Neural-network predictions for known or invented materials:

## N10H16O4 (P-1)
ML-r2SCAN+rVV10 results
estimated band gap: 3.36 eV

## Ag3Ga (P4/nmm)
ML-r2SCAN results
bulk modulus: 96 GPa

## C18H14Cl4Nb2O6 (P-1)
ML-r2SCAN+rVV10 results
bulk modulus: 12.9 GPa

## Ti6InSn (Amm2), V_Sn^{0} center, Sn-rich
ML-PBEsol results
defect formation energy: 3.73 eV

## In0.5Ga0.5As/In0.5625Al0.4375As on InP(110)
ML-HSE06+SOC results
remark: this method failed a lab check
hole barrier from the first layer into the second: 0.22 eV

## Sc(0001) on BaF2(110) (fluorite structure)
ML-r2SCAN+rVV10 results
remark: this method failed a lab check
work of separation: 0.82 J/m²

## interface of MgSTe (56.25% Te) with AlSb, (110) orientation, at the in-plane lattice constant of InAs
ML-HSE06+SOC results
remark: this method failed a lab check
electron barrier from the first layer into the second: 0.10 eV

## Ta3NbGa2C (Fd-3m), interchange of one Nb atom and one Ga atom, charge: 0
ML-r2SCAN results
energy to exchange two nearby atoms: 2.59 eV

## glassy 50Ga2O3-36.1TiO2-13.9Sc2O3 (mol%)
ML-r2SCAN results
remark: a learned potential made the glass
estimated gap with tail states: 3.31 eV

## BiAuO2 (R-3m)
ML-HSE06 results
electronic permittivity: 5.77

## YTi2In2Te2S6 (P-6m2)
ML-r2SCAN+D4 results
energy of formation: -1.21 eV/atom

## SrV2F12 (P-31c)
ML-r2SCAN+rVV10 results
hole mass: 18.7 m_e

## Li4Cr3Mn3V2O16 (P1)
ML-r2SCAN results
energy of formation: -2.35 eV/atom

## BaSiTeSe2 (Pnma)
ML-r2SCAN+rVV10 results
remark: without LO-TO splitting
top optical phonon: 475 cm-1

## Fr2TcF6 (P1), at 300 K
ML-r2SCAN results
isotopically pure lattice thermal conductivity: 0.65 W/(m K)

## ordered Ga0.5Al0.5As (R3m), Mn_Ga center
ML-HSE06 results
remark: further charges may be stable
transition level above valence band (+1/0): 0.01 eV

## cubic BN(110) covered by trigonal PbSb2O6(11-20)
ML-r2SCAN+rVV10 with HSE06 band edges results
valence offset (film less substrate): -0.36 eV

## BaTiB2 (R-3m)
ML-r2SCAN results
shear modulus: 40.8 GPa

## ZrTi3O8 (Immm)
ML-r2SCAN, quasi-harmonic to first order results
mean linear thermal expansion at 300 K by r2SCAN: 9.0 10⁻⁶/K

## BiTaO4 (P2/c)
ML-r2SCAN results
mean lattice thermal conductivity with one isotope of each element at 300 K by the Boltzmann equation in r2SCAN: 2.94 W/(m K)

## Pd(001)/Sc-terminated ScB2(11−21)
ML-r2SCAN+rVV10 results
remark: this method failed a lab check
work of separation: 3.81 J/m²

## AgMg2AlTe4 (I-42m)
ML-HSE06+D3 results
energy of formation: -0.70 eV/atom

## glassy 59.2TiO2-21.8Nb2O5-19Bi2O3 (mol%)
ML-r2SCAN results
remark: a learned potential made the glass
static dielectric constant: 29.7

## glassy Ge44Si52S4
ML-r2SCAN+D3 results
remark: a learned potential made the glass
estimated gap without tail states: 1.58 eV